Rough figures, taken from calculations and perturbed at random

Within approximate HSE06, Sr on Hf's site next to W on Hf's site in monoclinic HfO2 in P21/c is found to have a (1-/0) CTL below the CBM of 2.67 eV.